Learned estimates of DFT results for materials that may not exist (not simulated directly):

ML-r2SCAN+rVV10 run on film of PtTe(0001) on Fe₃Al₂Si₄(001) (remark: this method failed a lab check) finished: work of separation per unit area = 1.68 J m⁻²
ML-DFT (r2SCAN) run on Ti₂PbO₆ [P4₂/mnm], v_O⁰ defect, O-rich regime finished: formation energy = 1.86 eV